* orthorhombic LaTiTaN4 (#61): ML-r²SCAN elastic constant (C13) 106 GPa
* tetragonal LaRuRhNb2 (#119): ML-r²SCAN elastic constant (C13) 98 GPa
* orthorhombic Sr4RhSn3 (#25): ML-r²SCAN elastic constant (C13) 24 GPa
* Y4Bi2AsS (P2/m): ML-r2SCAN+rVV10 elastic constant (C13) 51 GPa
* rhombohedral Y4Sc2NbNi2As9 (#160): ML-r²SCAN elastic constant (C13) 56 GPa
* monoclinic Y3Pt4Ge6 (#11): ML-r²SCAN elastic constant (C13) 101 GPa
* tetragonal La4RuCu3 (#123): ML-r²SCAN elastic constant (C13) 47 GPa
* orthorhombic Zn2P (#63): ML-r²SCAN elastic constant (C13) 43 GPa
* SrRuNiAs2 (I-4m2): ML-r²SCAN elastic constant (C13) 62 GPa
* CaPt2Y (P63/mmc): ML-r²SCAN elastic constant (C13) 59 GPa
* rhombohedral Hf3Zr3Ta2Se16 (#160): ML-r2SCAN+rVV10 elastic constant (C13) 11 GPa
* TmLuCl6 (C2): ML-r2SCAN+rVV10 elastic constant (C13) 7 GPa
* monoclinic Ca3Mn5Cu2Pd20 (#12): ML-r²SCAN elastic constant (C13) 92 GPa
* monoclinic GeTa2O6 (#12): ML-r²SCAN elastic constant (C13) 72 GPa
* hexagonal LiMnAlO3 (#174): ML-r2SCAN+U elastic constant (C13) 88 GPa
* rhombohedral CsLaS2 (#166): ML-r2SCAN+rVV10 elastic constant (C13) 26 GPa
* hexagonal Mg4Pd2InIr (#187): ML-r²SCAN elastic constant (C13) 57 GPa
* orthorhombic Mn2YAlO (#29): ML-r²SCAN elastic constant (C13) 50 GPa
* Ta11WSi24 (C2): ML-r²SCAN elastic constant (C13) 85 GPa
* monoclinic Np4Ag4Mo3WO24 (#14): ML-r²SCAN elastic constant (C13) 45 GPa
* hexagonal Mn6GaIn (#187): ML-r²SCAN elastic constant (C13) 31 GPa
* Y3Co7B2 (C2/m): ML-r²SCAN elastic constant (C13) 87 GPa
* orthorhombic BaYNiS3 (#63): ML-r²SCAN elastic constant (C13) 32 GPa
* monoclinic Al14In3Mo2Ru10Rh3 (#8): ML-r²SCAN elastic constant (C13) 117 GPa